# Machine-learning estimates for real and hypothetical materials (not simulated directly)

At the ML-r2SCAN on a learned potential's paths level, C migration by the interstitial mechanism in Ta4Si2C3 (P-3m1) (path: the easiest) shows a migration barrier of 1.02 eV.

At the ML-G0W0 with spin-orbit coupling level, Ba6SrP6RhO20 (Imm2) shows a predicted E<sub>gap</sub> of 3.08 eV.

At the ML-r2SCAN with HSE06 band edges level, Co on Ga's site in LaGaO3 (R-3c) (remark: further charges may be stable) shows an acceptor level (0/-) above E<sub>v</sub> of 2.79 eV.

According to ML-DFT-r2SCAN, Zr<sub>6</sub>MnIn<sub>3</sub>Pd<sub>2</sub> (P-6) has a K<sub>0</sub> of 108 GPa.